ML-r²SCAN+U predicts that Ni3TiO5 [I41md, tetragonal] has a hole mass of 2.02 m_e. ML-r2SCAN meta-GGA predicts that Co2RuRh3W2 [P4/mmm, tetragonal] has a plasma frequency of 4.41 eV.